Rough figures, taken from calculations and perturbed at random

Formula, Space group, System, Method, Remark, Result
cuprite Cu₂O, -, "diffusion of interstitial Ni, neutral charge state", approximate DFT-HSE06, At the highest saddle the closed shell isn't the lowest electronic state, migration energy (Em) for three-dimensional transport 0.03 eV
4H-SiC, P63mc, P on C's site next to Sc on Si's site, approximate DFT-HSE06, -, trap level Et − Ev (+/0) 0.28 eV
wurtzite GaN, P63mc, S on N's site next to a vacancy of Ga, approximate DFT-HSE06, S_N–v_Ga can rearrange into a lower defect, "E_bind (S_N⁺ + V_Ga²⁻ → (S_N–V_Ga)⁻, positive = bound) 2.3 eV"
zinc-blende GaAs, F-43m, As on Ga's site next to Be on Ga's site, approximate DFT-HSE06, -, trap level Et − Ev (0/-) 0.62 eV
A-type La₂O₃, -, defect pair of a Hf substitutional on La and a La monovacancy, approximate DFT-HSE06, a level of Hf_La(0) may be missing, "E_bind (Hf_La⁰ + V_La³⁻ → (Hf_La–V_La)³⁻, positive = bound) 0.48 eV"
alpha-Al₂O₃, -, defect pair of a Zr substitutional on Al and a H interstitial, approximate DFT-HSE06, -, "E_bind (Zr_Al⁰ + Hᵢ⁻ → (Zr_Al–Hᵢ)⁻, positive = bound) 1.5 eV"
h-BN, -, defect pair of a N monovacancy and a H interstitial, approximate DFT-HSE06, -, trap level Et − Ev (0/-) 5.15 eV
ordered Hf₀.₅Zr₀.₅O₂, Pc, "defect pair of a La substitutional on Zr and a Ti substitutional on Hf, an ordered alloy", approximate DFT-HSE06, -, trap level Et − Ev (-/2-) 3.32 eV
beta-Si₃N₄, -, defect pair of a Mg substitutional on Si and a Ti substitutional on Si, approximate DFT-HSE06, some electrons of Mg_Si–Ti_Si(-3) may be the host's own, trap level Et − Ev (2-/3-) 5.2 eV
monoclinic ZrO₂, P2₁/c, defect pair of an Al substitutional on Zr and a H interstitial, approximate DFT-HSE06, -, trap level Et − Ev (+/0) -0.25 eV
cubic Y₂O₃, -, defect pair of a Hf substitutional on Y and a H interstitial, approximate DFT-HSE06, -, trap level Et − Ev (2+/0) 3.46 eV
zinc-blende AlAs, F-43m, C on As's site next to Si on Al's site, approximate DFT-HSE06, -, "E_bind (C_As⁻ + Si_Al⁺ → (C_As–Si_Al)⁰, positive = bound) 0.55 eV"
cubic InP, F4̄3m, defect pair of a S substitutional on P and a Zn substitutional on In, approximate DFT-HSE06, -, "E_bind (EF at midgap, positive = bound) 0.5 eV"
diamond cubic Si, Fd3̄m, defect pair of substitutional As and a C interstitial, approximate DFT-HSE06, -, trap depth Ec − Et (+/0) 0.42 eV
zincblende GaP, -, "diffusion of interstitial C, 2+ charge state", approximate DFT-HSE06, -, migration energy (Em) for three-dimensional transport 1.75 eV
HfO₂, Pca2₁, defect pair of a C substitutional on O and a Ta substitutional on Hf, approximate DFT-HSE06, C_O–Ta_Hf(+7) may not be converged; the host may rearrange around C_O–Ta_Hf(+5), trap level Et − Ev (7+/5+) 1.73 eV
rhombohedral LaAlO₃, -, "diffusion of interstitial Ag, 1+ charge state", approximate DFT-HSE06, -, migration energy (Em) for three-dimensional transport 1.4 eV
alpha-quartz SiO₂, -, defect pair of a C substitutional on Si and a Ge substitutional on Si, approximate DFT-HSE06, -, "E_bind (C_Si⁺ + Ge_Si⁰ → (C_Si–Ge_Si)⁺, positive = bound) 0.41 eV"
HfSiO₄, I4₁/amd, defect pair of a P substitutional on Si and an Y substitutional on Hf, approximate DFT-HSE06, -, "E_bind (P_Si⁺ + Y_Hf⁻ → (P_Si–Y_Hf)⁰, positive = bound) 0.58 eV"
InGaZnO₄, P2/m, "defect pair of a W substitutional on In and an In monovacancy, an ordered alloy", approximate DFT-HSE06, -, trap level Et − Ev (0/-) 2.29 eV
InGaAs2, P-4m2, "Au migration by the interstitial mechanism, ordered zinc-blende, charge +1", approximate DFT-HSE06, -, migration energy barrier Em parallel to the (0 0 1) plane 0.84 eV
C, Fd-3m, O on C's site next to S on C's site, approximate DFT-HSE06, -, "E_bind (O_C⁰ + S_C²⁺ → (O_C–S_C)²⁺, positive = bound) 2.9 eV"
tetragonal SnO, -, defect pair of a N substitutional on O and a N substitutional on O, approximate DFT-HSE06, -, "E_bind (EF at the CBM, positive = bound) -0.18 eV"
tetragonal rutile SnO₂, -, defect pair of an In substitutional on Sn and a N substitutional on O, approximate DFT-HSE06, -, trap level Et − Ev (3+/-) 1.32 eV